{"compound": "a-B0.67Si0.16Sr0.17O1.495", "method": "ML-r2SCAN", "remark": "a learned potential made the glass", "ε(0)": 5.69}
{"compound": "amorphous Zr49Al34Bi17 oxynitride with 10% N", "method": "ML-r2SCAN", "remark": "a learned potential made the glass", "ε(0)": 20.2}
{"compound": "a-Mg0.69Si0.22Ti0.09O1.31", "method": "ML-r2SCAN", "remark": "a learned potential made the glass", "ε(0)": 9.9}
{"compound": "a-B0.68Al0.32O1.5", "method": "ML-r2SCAN", "remark": "a learned potential made the glass", "ε(0)": 4.65}
{"compound": "amorphous Ta45Si38Hf17 oxide", "method": "ML-r2SCAN", "remark": "a learned potential made the glass", "ε(0)": 10.3}
{"compound": "a-SiBOxNy (Si:B = 84:16, O:N = 30:70)", "method": "ML-r2SCAN", "remark": "a learned potential made the glass", "ε(0)": 6.82}
{"compound": "amorphous Sn49Zn24Fe13La14 oxide", "method": "ML-r2SCAN", "remark": "a learned potential made the glass", "ε(0)": 16.1}
{"compound": "a-Ge0.61Sn0.39O2", "method": "ML-r2SCAN", "remark": "a learned potential made the glass", "ε(0)": 9.6}